crystal, space group, functional, long-wavelength limit of the optical refractive index n∞
Cs3YV2O8, "I-42d, No. 122", ML-r2SCAN shifted to the HSE06 gap, 1.82
CsRbHSBr, "C2/c, No. 15", ML-r2SCAN+rVV10 shifted to the HSE06 gap, 1.68
SrZnSbBr, "R-3m, No. 166", ML-r2SCAN+rVV10 shifted to the HSE06 gap, 2.81
MgCoAlO4, "Imma, No. 74", ML-r2SCAN+U shifted to the HSE06 gap, 1.95
YFeO(PO4), "Cc, No. 9", ML-r2SCAN+U shifted to the HSE06 gap, 1.78
RbGaH2, "I4/mcm, No. 140", ML-r2SCAN shifted to the HSE06 gap, 2.16
PdTaBO6, P-1, ML-r2SCAN shifted to the HSE06 gap + spin-orbit coupling, 2.56
K4HgBi2, "R-3m, No. 166", ML-r2SCAN+rVV10 shifted to the HSE06 gap, 2.59
calcium fluorotitanate, "Fm-3m, No. 225", ML-r2SCAN shifted to the HSE06 gap, 1.431
CaMnF6, Fm-3m, ML-r2SCAN+U shifted to the HSE06 gap, 1.477
ZnSn2F6, "C2/c, No. 15", ML-r2SCAN+rVV10 shifted to the HSE06 gap, 1.75
C3H4BrN3O3Pb, "Pna21, No. 33", ML-r2SCAN+rVV10 shifted to the HSE06 gap, 1.84
Na4NiRhO6, "C2, No. 5", ML-r2SCAN+U shifted to the HSE06 gap, 2.75
Ba2YI2OF3, "P-1, No. 2", ML-r2SCAN+rVV10 shifted to the HSE06 gap, 1.86
K6BaI8, "Fm-3m, No. 225", ML-r2SCAN+rVV10 shifted to the HSE06 gap, 1.72
Al2Si2O5(OH)4, "Cc, No. 9", ML-r2SCAN+rVV10 shifted to the HSE06 gap, 1.524